Output of a DFT surrogate (not first-principles results).

Crystal; Symmetry; System; Theory; Formation energy [eV]
La2InH2 (lanthanum indium hydride); I4/mmm, no. 139; neutral La vacancy defect, in the lanthanum-rich limit; ML-r2SCAN; 2.88
Ag3AuIn3O8 (silver gold indium oxide); P-1, no. 2; neutral O vacancy defect, in the oxygen-rich limit; ML-r2SCAN; 1.79
TiRuO4 (titanium ruthenium oxide); Cmmm, no. 65; neutral O vacancy defect, in the oxygen-rich limit; ML-r2SCAN; 3.73
Ni2InUF8 (nickel indium uranium fluoride); I-4m2, no. 119; neutral Ni vacancy defect, in the nickel-rich limit; ML-r2SCAN+U; 0.51
La3MgNi5; P63/mcm; neutral Ni vacancy, Ni-rich; ML-r2SCAN+rVV10; 0.47
Y-Ni-Al compound Y3Ni8Al; R3m, no. 160; neutral Al vacancy defect, in the aluminum-rich limit; ML-r2SCAN; 1.72
CsCaInO3 (cesium calcium indium oxide); P3_1, no. 144; neutral O vacancy defect, in the oxygen-rich limit; ML-r2SCAN; 3.58
Tb2V5FeSi5 (terbium vanadium iron silicide); Cmmm, no. 65; neutral vanadium vacancy defect, in the vanadium-rich limit; ML-r2SCAN; 2.33
LiPr2C2N4I3; C2/c, no. 15; neutral Pr vacancy defect, in the praseodymium-rich limit; ML-r2SCAN; 9.83
La4P2S3; Pnnm; neutral La vacancy, La-rich; ML-r2SCAN; 6.54
Li4CaSb2; R-3m; neutral Sb vacancy, Sb-rich; ML-r2SCAN+rVV10; 3.91
Ca-Pt-Al compound Ca2Pt3Al9; Cmcm, no. 63; neutral Ca vacancy defect, in the calcium-rich limit; ML-r2SCAN; 2.76
LaGaO3 (lanthanum gallium oxide); Pnma, no. 62; neutral O vacancy defect, in the oxygen-rich limit; ML-r2SCAN; 5.67
Ba3Au2Al2O5 (barium gold aluminum oxide); I2_13, no. 199; neutral O vacancy defect, in the oxygen-rich limit; ML-r2SCAN; 5.48
Ca2SnO4; Pbam; neutral O vacancy, O-rich; ML-r2SCAN; 5.12
Sr4LaAsSe4; P42/m; neutral Se vacancy, Se-rich; ML-r2SCAN+rVV10; 5.00
HfP2S6; P42/m; neutral Hf vacancy, Hf-rich; ML-r2SCAN; 7.87
Ca2GaPtO6 (calcium gallium platinum oxide); C2/m, no. 12; neutral O vacancy defect, in the oxygen-rich limit; ML-r2SCAN; 1.75
Ti2Rh4AlGe3 (titanium rhodium aluminum germanide); P-4m2, no. 115; neutral Ge vacancy defect, in the germanium-rich limit; ML-r2SCAN; 1.77
Ca3FeRhO6; R-3c; neutral Rh vacancy, Rh-rich; ML-r2SCAN; 2.77
ordered HgW1.5Mo0.5Se4; P-3m1, no. 164; neutral Se vacancy defect, in the selenium-rich limit; ML-r2SCAN; 2.90
SrLa3NiS6 (strontium lanthanum nickel sulfide); P4/nmm, no. 129; neutral Ni vacancy defect, in the nickel-rich limit; ML-r2SCAN; 0.23
LiCdInSe3; Cm; neutral Li vacancy, Li-rich; ML-r2SCAN+rVV10; 3.23
SrRh2Se4; Pnma; neutral Se vacancy, Se-rich; ML-r2SCAN+rVV10; 2.45